Surrogate-model predictions

Calculations on P63/mmc Ta4AlC3(0001) on Fm-3m Pt(100) with estimated r2SCAN+rVV10 yield a work per unit area to separate the interface into two free surfaces of 6.58 J/m².